Machine-learning estimates, not calculations

Calculations on the TmAu(100) (Pm-3m)/SrY2O4(001) (Pnma) interface with ML-r2SCAN+rVV10 (remark: this method failed a lab check: work of separation) yield a work of separation W_sep of 1.81 J/m2.
With ML-r2SCAN+rVV10, we obtain for the TmAu(110) (Pm-3m)/ZnTe(110) (F-43m) interface (remark: this method failed a lab check: work of separation) a work of separation W_sep of 1.37 J/m2.
Calculations on the YPtSb(110) (F-43m)/SrNiF6(10-10) (R-3m) interface with ML-r2SCAN+rVV10 yield a work of separation W_sep of 3 J/m2.
Calculations on the HfB12(110) (Fm-3m)/Cu2O(110) (Pn-3m) interface with ML-r2SCAN+rVV10 (remark: this method failed a lab check: work of separation) yield a work of separation W_sep of 2.66 J/m2.
Calculations on Ce(111) on ZrO2(001) (tetragonal zirconia structure) with ML-r2SCAN+rVV10 (remark: this method failed a lab check: a work of adhesion's change between two substrates) yield a work of separation W_sep of 1.96 J/m2.
With ML-r2SCAN+rVV10, we obtain for the Mo3Si(100) (Pm-3n)/CdS(10-10) (P6_3mc) interface (remark: this method failed a lab check: work of separation) a work of separation W_sep of 1.9 J/m2.
With ML-r2SCAN+rVV10, we obtain for Cu(111) on SnO2(110) (rutile type) (remark: this method failed a lab check: a work of adhesion's change between two substrates) a work of separation W_sep of 1.73 J/m2.
Calculations on the NbRu(101) (P4/mmm)/Ba2ZrO4(110) (I4/mmm) interface with ML-r2SCAN+rVV10 (remark: this method failed a lab check: work of separation) yield a work of separation W_sep of 1.79 J/m2.
Calculations on the ZrSi2(021) (Cmcm)/ScSi(010) (Cmcm) interface with ML-r2SCAN+rVV10 yield a work of separation W_sep of 2.25 J/m2.
Calculations on the OsP2(101) (Pnnm)/Ba3P4(110) (Fdd2) interface with ML-r2SCAN+rVV10 yield a work of separation W_sep of 1.3 J/m2.
With ML-r2SCAN+rVV10, we obtain for the Li2Te(111) (Fm-3m)/BeTe(110) (F-43m) interface a work of separation W_sep of 0.27 J/m2.
With ML-r2SCAN+rVV10, we obtain for the TiAl(101) (P4/mmm)/YbPd(111) (Pm-3m) interface a work of separation W_sep of 3.14 J/m2.
Calculations on the Ca(110) (Fm-3m)/ScF3(100) (Pm-3m) interface with ML-r2SCAN+rVV10 (remark: this method failed a lab check: work of separation) yield a work of separation W_sep of 0.95 J/m2.
With ML-r2SCAN+rVV10, we obtain for the Ru(10-10) (P6_3/mmc)/ErMg(111) (Pm-3m) interface a work of separation W_sep of 3.99 J/m2.
Calculations on Fm-3m Pt(100) on C2/m Y2Si2O7(110) with ML-r2SCAN+rVV10 (remark: this method failed a lab check: work of separation) yield a work of separation W_sep of 1.21 J/m2.
With ML-r2SCAN+rVV10, we obtain for the LaSb(100) (Fm-3m)/AuZn(110) (Pm-3m) interface a work of separation W_sep of 1.35 J/m2.